Estimated by a model fitted to DFT

At the ML-r2SCAN+rVV10 level, SmRh(100) covered by CoSi(100) shows a work of separation of 3.89 J/m².

At the ML-r2SCAN+rVV10 level, Pm-3m PaIr3(110) on I4/mmm Pt2Si(101) shows a work of separation of 3.45 J/m².

At the ML-r2SCAN+rVV10 level, Ba2CaWO6(001) covered by cubic SrZrO3(100) shows a work of separation of 2.69 J/m².

According to ML-r2SCAN+rVV10, rhombohedral Ga2O3(10-11) covered by Ir3Si(101) (remark: this method failed a lab check: work of separation) has a work of separation of 2.33 J/m².